Predictions of a model fitted to DFT for known or invented materials (not simulated directly)

Within ML-r2SCAN with HSE06 band edges, scandium on the magnesium site (ScMg) in K2MgH4 in I4/mmm, no. 139 (remark: further charges may be stable) is found to have a transition level ε(0/+1) measured from the VBM of 3.0 eV.